Output of a DFT surrogate for real and hypothetical materials (not calculations).

We ran ML-r2SCAN+rVV10 with HSE06 band edges on a VH$_2$(111) [Fm$\bar{3}$m]/SiO$_2$(01$\bar{1}$1) [P3$_2$21] stack (remark: this method failed a lab check) and found that its n-type barrier height is 3.55 eV.
We ran ML-r2SCAN+rVV10 with HSE06 band edges on a Hf(10$\bar{1}$0) [P6$_3$/mmc]/BiOCl(001) [P4/nmm] stack (remark: this method failed a lab check) and found that its n-type barrier height is -0.13 eV.
We ran ML-r2SCAN+rVV10 with HSE06 band edges on an Ag(110) [Fm$\bar{3}$m]/RuAl$_2$(111) [Fddd] stack (remark: this method failed a lab check) and found that its n-type barrier height is 0.90 eV.
We ran ML-r2SCAN+rVV10 with HSE06 band edges on a PrCd(100) [Pm$\bar{3}$m]/SrTe(100) [Fm$\bar{3}$m] stack (remark: this method failed a lab check; 4f levels left out) and found that its n-type barrier height is 0.09 eV.
When I4/mcm Mo2B(001) on Fd-3m Ge(110) is calculated with ML-r2SCAN+rVV10 with HSE06 band edges (remark: this method failed a lab check), the n-type barrier height is 0.56 eV.
We ran ML-r2SCAN+rVV10 with HSE06 band edges on a Pt$_2$B(0001) [P6$_3$/mmc]/SiO$_2$(101) [P4$_1$2$_1$2] stack (remark: this method failed a lab check) and found that its n-type barrier height is 3.69 eV.
When a ZrH$_2$(101) [I4/mmm]/Ba$_2$ZnBi$_2$(010) [Ibam] stack is calculated with ML-r2SCAN+rVV10 with HSE06 band edges (remark: this method failed a lab check), the n-type barrier height is 0.06 eV.
We ran ML-r2SCAN+rVV10 with HSE06 band edges on a Th(100) [Fm$\bar{3}$m]/BeS(100) [F$\bar{4}$3m] stack (remark: this method failed a lab check) and found that its n-type barrier height is 1.21 eV.
We ran ML-r2SCAN+rVV10 with HSE06 band edges on a W(110) [Pm$\bar{3}$n]/AlO$_2$H(100) [Pnma] stack (remark: this method failed a lab check) and found that its n-type barrier height is 2.88 eV.
We ran ML-r2SCAN+rVV10 with HSE06 band edges on Pnma PdSi(111) on Pnma Sb2S3(100) (remark: this method failed a lab check) and found that its n-type barrier height is 0.60 eV.
When P63/mmc Zn(0001) on R-3m RbTmO2(10-11) is calculated with ML-r2SCAN+rVV10 with HSE06 band edges (remark: this method failed a lab check; 4f levels left out), the n-type barrier height is 1.81 eV.
We ran ML-r2SCAN+rVV10 with HSE06 band edges on a Tl(10$\bar{1}$0) [P6$_3$/mmc]/As$_2$Te$_3$(001) [C2/m] stack (remark: this method failed a lab check) and found that its n-type barrier height is 0.14 eV.
When an Ir$_2$P(111) [Fm$\bar{3}$m]/ZnS(10$\bar{1}$0) [P6$_3$mc] [4H polytype] stack is calculated with ML-r2SCAN+rVV10 with HSE06 band edges (remark: this method failed a lab check), the n-type barrier height is 1.78 eV.
We ran ML-r2SCAN+rVV10 with HSE06 band edges on a TmIn$_3$(110) [Pm$\bar{3}$m]/K$_2$UO$_4$(001) [I4/mmm] stack (remark: this method failed a lab check; 4f levels left out) and found that its n-type barrier height is 0.56 eV.
We ran ML-r2SCAN+rVV10 with HSE06 band edges on Pa-3 PdAs2(100) on Fm-3m PbSe(111), fit 3 (remark: this method failed a lab check) and found that its n-type barrier height is 0.40 eV.
We ran ML-r2SCAN+rVV10 with HSE06 band edges on P63/mmc Mg(0001) on R-3c IrF3(10-11) (remark: this method failed a lab check) and found that its n-type barrier height is 1.56 eV.